formula	symmetry	functional	E_f [eV/atom]
monoclinic CoZn4Ge	#11	ML-r2SCAN	0.02
C7H8AgN3O4	P-1	ML-r2SCAN+rVV10	-0.24
tetragonal Mg4Pd5Ga	#123	ML-r2SCAN	-0.70
rhombohedral Ti4NbC3N2	#160	ML-r2SCAN	-1.33
triclinic Na2Ta14Pt7SeO53	#2	ML-r2SCAN+rVV10	-2.28
monoclinic K12Tb3Ce4Gd9S32	#14	ML-r2SCAN+rVV10	-2.11
Sc6RhTe2	P-62m	ML-r2SCAN	-0.87
cubic Ba6BiPo2Te3	#221	ML-r2SCAN+rVV10	-1.82
monoclinic VTeSe	#12	ML-r2SCAN+rVV10	-0.66
orthorhombic Co4AlAs3	#62	ML-r2SCAN	-0.20
monoclinic Be6Te3As4Se9	#4	ML-r2SCAN	-0.46
tetragonal Hf2Cd	#139	ML-r2SCAN	-0.09
cubic BaMnGa3	#221	ML-r2SCAN	-0.33
NdP3O9·3H2O	P-6	ML-r2SCAN	-2.03
rhombohedral Co2NiSn2Pd	#146	ML-r2SCAN	-0.01
trigonal V3BN	#164	ML-r2SCAN	-0.92
monoclinic tricalcium tungstate	#12	ML-r2SCAN	-3.02
monoclinic Zr3HfSn4O12	#6	ML-r2SCAN	-2.71
tetragonal Sc4BiTe3	#139	ML-r2SCAN+rVV10	-1.22
cubic Li7NbO6	#198	ML-r2SCAN	-2.33
ErInO3	P63cm	ML-r2SCAN	-2.89
tetragonal ScHfTe2O	#123	ML-r2SCAN	-1.80
Zr4Ta6Mn3Nb2Fe9	P1	ML-r2SCAN	-0.05
orthorhombic BaTiNi2MoO8	#43	ML-r2SCAN+U	-2.31